Machine-learning estimates, not calculations

| compound | theory | remark | ideal work of separation [J/m²] |
|---|---|---|---|
| Fm-3m Pb(100)/Cmcm CaTi2O4(001) stack | ML-predicted r2SCAN+rVV10 | - | 1.1 |
| Fm-3m HoS(100)/Fm-3m Au(100) stack | ML-predicted r2SCAN+rVV10 | - | 2 |
| TiAl(101) on ReO3(110) (rhenium trioxide structure) | ML-predicted r2SCAN+rVV10 | this method has passed no lab check, and failed one on pairs that react | 2.8 |
| P63/mmc Re(0001)/Pa-3 MgTe2(110) stack | ML-predicted r2SCAN+rVV10 | this method failed a lab check: work of separation | 2 |
| Fm-3m TaN(100) on P6/mmm FeSn(0001) | ML-predicted r2SCAN+rVV10 | - | 2.9 |
| P4/mmm CoPt(100)/Pn-3m SiC2N4(100) stack | ML-predicted r2SCAN+rVV10 | this method failed a lab check: work of separation | 0.7 |
| Ta2C(01−12) (anti-CdI2 structure)/Li(110) interface | ML-predicted r2SCAN+rVV10 | this method has passed no lab check, and failed one on pairs that react | 2.3 |
| P-6m2 MoC(11-20)/P31c Si3N4(10-10) stack | ML-predicted r2SCAN+rVV10 | this method failed a lab check: work of separation | 2.6 |
| Fm-3m Pt(100)/Fm-3m Mg2Si(111) stack | ML-predicted r2SCAN+rVV10 | this method failed a lab check: work of separation | 3.5 |
| P6/mmm VB2(10-11) on P63/mmc MnTe(10-12) | ML-predicted r2SCAN+rVV10 | this method failed a lab check: work of separation | 1.2 |
| Pm-3m LuMg(111)/P63/mmc NiAs(10-10) stack | ML-predicted r2SCAN+rVV10 | - | 3.5 |
| I4/mcm Pt3Ge(211)/R-3m Sr3V2O8(0001) stack | ML-predicted r2SCAN+rVV10 | this method failed a lab check: work of separation | 1 |
| F-43m VFeSb(110)/C2/m Ga2O3(100) stack | ML-predicted r2SCAN+rVV10 | - | 1 |
| P63/mmc VP(10-10)/Pm-3m LuPd(111) stack | ML-predicted r2SCAN+rVV10 | - | 2.8 |
| P63/mmc CuS(0001)/Cmcm Nb2B3(010) stack | ML-predicted r2SCAN+rVV10 | - | 3.6 |
| LaAlO3(11−20) (rhombohedral perovskite structure)/Ni(001) interface | ML-predicted r2SCAN+rVV10 | this method failed a lab check: a work of adhesion's change between two substrates | 1.6 |